These calculated values have been blurred a little, so none is exact.

Going by approximate r2SCAN+rVV10 with HSE06 band edges, the barrier height for electrons going from SnS to Cu3PSe4 for Cu3PSe4(010) on SnS(100) should be -1.2 eV.
The barrier height for electrons going from ZnPtF6 to Na2Se obtained with approximate r2SCAN+rVV10 with HSE06 band edges for Na2Se(111) on ZnPtF6(01-12) is 1.9 eV.
The approximate r2SCAN+rVV10 with HSE06 band edges number for the barrier height for electrons going from Bi2Se3 to Cu2MgSiS4 of Cu2MgSiS4(010) on Bi2Se3(0001) is about 3.1 eV.
The approximate r2SCAN+rVV10 with HSE06 band edges functional places the barrier height for electrons going from LaSF to CuPN2 for CuPN2(101) on LaSF(001) at 0.92 eV.
For rhombohedral Ga2O3(0001) on cubic GeTe(111), the barrier height for electrons going from GeTe to Ga2O3 at the approximate r2SCAN+rVV10 with HSE06 band edges level of theory is about 0.45 eV.
System: ZnSe(110) on CeO2(110); functional: approximate r2SCAN+rVV10 with HSE06 band edges; barrier height for electrons going from CeO2 to ZnSe: 1.30 eV.
Note on Aea2 Si2CN4(100) on I-42m Cu2ZnSiTe4(110): barrier height for electrons going from Cu2ZnSiTe4 to Si2CN4 with approximate r2SCAN+rVV10 with HSE06 band edges is about 3.16 eV.
The short answer is that the approximate r2SCAN+rVV10 with HSE06 band edges barrier height for electrons going from AlAs to LiZnN for LiZnN(110) on AlAs(110) is -0.62 eV.
For reference, the approximate r2SCAN+rVV10 with HSE06 band edges barrier height for electrons going from BaSb2O6 to LaGaO3 for Pnma LaGaO3(110) on P-31m BaSb2O6(11-20) is about 1.5 eV.
Our approximate r2SCAN+rVV10 with HSE06 band edges estimate of the barrier height for electrons going from TiO2 to InAs for InAs(110) on TiO2(110) [P42/mnm] is -1.37 eV.
For the barrier height for electrons going from AlGa3N4 to LaInO3 of LaInO3(110) on AlGa3N4(010) [wurtzite (11-20)], approximate r2SCAN+rVV10 with HSE06 band edges yields 0.01 eV.
For Pmn21 Cu2MgSiSe4(010) on I-42d CuGaSe2(101), the barrier height for electrons going from CuGaSe2 to Cu2MgSiSe4 at the approximate r2SCAN+rVV10 with HSE06 band edges level of theory is 0.62 eV.
